Estimates for ideal, clean interfaces

When Fm-3m Co(110) on P4/nmm ZrSiSe(001) is calculated with estimated r²SCAN+rVV10, the work per unit area to separate the interface into two free surfaces is 1.46 J/m^2.